ML estimates (not calculations):

At the ML-r2SCAN level, a-Hf₀.₇₁W₀.₂₉O₂.₂₉ (remark: a learned potential made the glass) shows a static dielectric constant of 15.5.

According to ML-HSE06+SOC, a CdSe/Cd₀.₂₅Mg₀.₇₅S₀.₁₈₇₅Te₀.₈₁₂₅ heterostructure, (001) orientation, at the in-plane lattice constant of Zn₀.₆₂₅Cd₀.₃₇₅Te (remark: this method failed a lab check) has an electron barrier from the first layer into the second of 1.20 eV.

At the ML-HSE06 with spin-orbit coupling where it matters, over all directions level, Zn₇Ti₄ZrGe₂N₁₄ (Cc, #9) shows an electron effective mass of 1.08 electron masses.

At the ML-r2SCAN level, the (110) facet of Ho₂O₂Se (I4/mmm, #139) (remark: 4f levels left out) shows an ionization energy of 4.39 eV.

At the ML-r2SCAN level, NpCs₄O₅ (I4, #79) shows an electronic permittivity by r2SCAN of 3.49.

According to ML-r²SCAN+rVV10 with HSE06 band edges, Mo(110) on top of LaPO₄(010) (monazite structure) has an electron barrier of 3.05 eV.

At the ML-r2SCAN level, the a-HfO₂–Pt₃Ni interface, with 2 O/nm² at the interface (remark: a learned potential made the glass) shows a unrelaxed work of separation of 2.05 J/m².

According to ML-r²SCAN+rVV10, Ac2NI3 (Ibam) has a hole mass of 1.46 m_e.

At the ML-r2SCAN level, bismuth in copper at 850 K shows a free energy of segregation to grain boundaries of -1.01 eV.

According to ML-r²SCAN+U, Mn₄La₅Ca₆Si₈O₃₄ (R-3m, #166) has a formation energy of -3.30 eV per atom.

At the ML-r²SCAN+rVV10 level, a-Ge₀.₂₆Sb₀.₁P₀.₂₇Te₀.₃₇ (remark: a learned potential made the glass) shows a formation energy of 0.10 eV/atom.

At the ML-r²SCAN+U level, In₇NiAs₈O₃₂ (Pm, #6) shows a formation energy of -1.59 eV per atom.